# Output of a DFT surrogate for known or invented materials

We ran an ML model of a dielectric-dependent hybrid + SOC on the K0.5Ag0.5NbO3–CaHfO3 heterointerface on LSAT(001) (remark: this method failed a lab check) and found that its band offset VBM(first layer) − VBM(second layer) is 0.91 eV. We ran an ML model of a dielectric-dependent hybrid + SOC on the β-Al1.25In0.25Ga0.5O3–β-Al0.75In0.25GaO3 heterointerface on β-Ga2O3(010) (remark: this method failed a lab check) and found that its band offset VBM(first layer) − VBM(second layer) is -0.16 eV. We ran an ML model of a dielectric-dependent hybrid + SOC on the NaTaO3–PbGeO3 heterointerface on AgNbO3(001) (remark: this method failed a lab check) and found that its band offset VBM(first layer) − VBM(second layer) is -1.08 eV. When CaSnO3/K0.5Na0.5TaO3 on LaGaO3(001) is calculated with an ML model of a dielectric-dependent hybrid + SOC (remark: this method failed a lab check), the band offset VBM(first layer) − VBM(second layer) is -0.51 eV. We ran an ML model of a dielectric-dependent hybrid + SOC on the La0.5Bi0.5InO3–K0.5Na0.5TaO3 heterointerface on LaIn0.5Lu0.5O3(001) (remark: this method failed a lab check) and found that its band offset VBM(first layer) − VBM(second layer) is 0.43 eV. When the Ca0.5Pb0.5Hf0.25Sn0.75O3–PbHf0.5Ti0.5O3 heterointerface on NdScO3(001) is calculated with an ML model of a dielectric-dependent hybrid + SOC (remark: this method failed a lab check), the band offset VBM(first layer) − VBM(second layer) is -0.18 eV. We ran an ML model of a dielectric-dependent hybrid + SOC on the KTa0.5Sb0.5O3–KTa0.5Nb0.5O3 heterointerface on LaAl0.75Sc0.25O3(001) (remark: this method failed a lab check) and found that its band offset VBM(first layer) − VBM(second layer) is -0.53 eV. When the La0.5Bi0.5Ga0.5Y0.5O3–Sr0.5Pb0.5HfO3 heterointerface on PbHfO3(001) is calculated with an ML model of a dielectric-dependent hybrid + SOC (remark: this method failed a lab check), the band offset VBM(first layer) − VBM(second layer) is -0.19 eV. We ran an ML model of a dielectric-dependent hybrid + SOC on the Ba0.5Sr0.5TiO3–NaSbO3 heterointerface on SrTiO3(001) (remark: this method failed a lab check) and found that its band offset VBM(first layer) − VBM(second layer) is 1.12 eV. We ran an ML model of a dielectric-dependent hybrid + SOC on the LaGaO3–LaAlO3 heterointerface on NaTaO3(001) (remark: this method failed a lab check) and found that its band offset VBM(first layer) − VBM(second layer) is -0.08 eV. We ran an ML model of a dielectric-dependent hybrid + SOC on the KTa0.5Nb0.5O3–Ba0.5Pb0.5SnO3 heterointerface on BaTiO3(001) (remark: this method failed a lab check) and found that its band offset VBM(first layer) − VBM(second layer) is -0.14 eV. We ran an ML model of a dielectric-dependent hybrid + SOC on the NaSbO3–PbHfO3 heterointerface on SrTiO3(001) (remark: this method failed a lab check) and found that its band offset VBM(first layer) − VBM(second layer) is -1.65 eV. When the K0.5Ag0.5NbO3–Ba0.5Sr0.5TiO3 heterointerface on La0.5Bi0.5ScO3(001) is calculated with an ML model of a dielectric-dependent hybrid + SOC (remark: this method failed a lab check), the band offset VBM(first layer) − VBM(second layer) is 0.07 eV. We ran an ML model of a dielectric-dependent hybrid + SOC on PbZrO3/Sr0.5Pb0.5Hf0.25Ti0.75O3 on KNbO3(001) (remark: this method failed a lab check) and found that its band offset VBM(first layer) − VBM(second layer) is -0.02 eV. When the β-Al0.75In0.25GaO3–β-Al1.25In0.5Ga0.25O3 heterointerface on β-Al1.25Ga0.75O3(−201) is calculated with an ML model of a dielectric-dependent hybrid + SOC (remark: this method failed a lab check), the band offset VBM(first layer) − VBM(second layer) is -0.08 eV. We ran an ML model of a dielectric-dependent hybrid + SOC on the KNbO3–Sr0.5Pb0.5Hf0.75Sn0.25O3 heterointerface on La0.5Bi0.5InO3(001) (remark: this method failed a lab check) and found that its band offset VBM(first layer) − VBM(second layer) is -0.39 eV.